Formula & Space group & Theory & Formation energy per atom [eV atom⁻¹] \\
\hline
CaSn4S5 & R-3m & ML-r2SCAN+rVV10 & -0.83 \\
Ba8Pt3Bi3 & R3 & ML-rev-vdW-DF2 & -0.82 \\
Tl$_{21}$Cd$_{9}$Ra$_{14}$ & P2$_{1}$2$_{1}$2 & ML-r2SCAN & -0.42 \\
Ni$_{3}$Ce$_{4}$N$_{7}$ & Immm & ML-r2SCAN & -1.12 \\
AuOs$_{3}$Sc$_{4}$ & Im$\bar{3}$m & ML-PBEsol & -0.47 \\
W$_{13}$V$_{39}$YbBa$_{3}$ & R$\bar{3}$m & ML-r2SCAN & 0.05 \\
ZnHf$_{3}$Se$_{3}$ & Fmm2 & ML-r2SCAN & -1.04 \\
Rb2AgNbS4 & Fddd & ML-r2SCAN+rVV10 & -1.18 \\
Co$_{5}$Nb$_{3}$B$_{2}$ & P4/mbm & ML-r2SCAN & -0.30 \\
Pr2SnO2S3 & Cm & ML-r2SCAN+rVV10 & -2.34 \\
Se3Al2Si4 & C2/m & ML-r2SCAN & -0.39 \\
Pt$_{2}$Zn$_{2}$La & Cccm & ML-r2SCAN & -0.87 \\